A fitted model's guesses for real and hypothetical materials (not first-principles results):

ML-r²SCAN run on GeTeS glass (atomic ratio Ge:Te:S = 17:68:15) (remark: a learned potential made the glass) finished: DC dielectric constant = 24.7
ML-r²SCAN run on Zr–Hf–Si–O glass (18.7 at.% Zr, 9.7 at.% Hf, 5 at.% Si and 66.7 at.% O) (remark: a learned potential made the glass) finished: DC dielectric constant = 18.7
ML-r²SCAN run on Si–W–O–N glass (29.6 at.% Si, 6.1 at.% W, 38.6 at.% O and 25.8 at.% N) (remark: a learned potential made the glass) finished: DC dielectric constant = 7.04
ML-r²SCAN run on GeAsSbS glass (atomic ratio Ge:As:Sb:S = 15:32:38:15) (remark: a learned potential made the glass) finished: DC dielectric constant = 27.2
ML-r²SCAN run on Al–Zr–Hf–O glass (21.8 at.% Al, 12.2 at.% Zr, 3 at.% Hf and 63 at.% O) (remark: a learned potential made the glass) finished: DC dielectric constant = 14.4
ML-r²SCAN run on GeSeS glass (atomic ratio Ge:Se:S = 15:39:46) (remark: a learned potential made the glass) finished: DC dielectric constant = 6.12
ML-r²SCAN run on amorphous Al92La8 oxynitride with 29% N (remark: a learned potential made the glass) finished: DC dielectric constant = 10.7
ML-r²SCAN run on Sn–Ge–In–O glass (20.6 at.% Sn, 7.9 at.% Ge, 5.8 at.% In and 65.7 at.% O) (remark: a learned potential made the glass) finished: DC dielectric constant = 13.6
ML-r²SCAN run on Ti–Zr–O glass (19.7 at.% Ti, 13.7 at.% Zr and 66.7 at.% O) (remark: a learned potential made the glass) finished: DC dielectric constant = 27.7
ML-r²SCAN run on amorphous Mo37Te27Si25La11 oxide (remark: a learned potential made the glass) finished: DC dielectric constant = 13.2
ML-r²SCAN run on Te–Ge–O glass (26.7 at.% Te, 6.7 at.% Ge and 66.7 at.% O) (remark: a learned potential made the glass) finished: DC dielectric constant = 18.7
ML-r²SCAN run on Hf–W–O–N glass (36 at.% Hf, 1.9 at.% W, 31.1 at.% O and 31.1 at.% N) (remark: a learned potential made the glass) finished: DC dielectric constant = 25.1